Zn2KGaS4 in #82, Zn(i) migration, ion charge: 1, path: the easiest
functional: ML-r2SCAN on a learned potential's paths
migration barrier: 0.58 eV

FeSc2NpO8 in Cmmm, Fe migration by the vacancy mechanism, charge: 2, path: the easiest
functional: ML-r2SCAN+U on a learned potential's paths
migration barrier: 1.84 eV

ordered K0.5Na0.5ZnAs in #164, Na(i) migration, ion charge: 3, path: the easiest
functional: ML-HSE06 on a learned potential's paths
migration barrier: 0.40 eV

Ru3SeS5 in #31, S(i) migration, path: the easiest
functional: ML-HSE06 on a learned potential's paths
migration barrier: 0.68 eV

SrAl4O7 in #15, Sr(i) migration, ion charge: 2, path: the easiest
functional: ML-HSE06 on a learned potential's paths
migration barrier: 1.18 eV

O in #107, migration of the O vacancy, path: the easiest
functional: ML-r2SCAN+rVV10 on a learned potential's paths
migration barrier: 0.57 eV

Ba3La(CN2)2F5 in #8, migration of the F vacancy, ion charge: -1, path: the easiest
functional: ML-r2SCAN on a learned potential's paths
migration barrier: 0.64 eV

YCoO3 in #194, migration of the O vacancy, ion charge: -2, path: the easiest
functional: ML-HSE06 on a learned potential's paths
migration barrier: 1.02 eV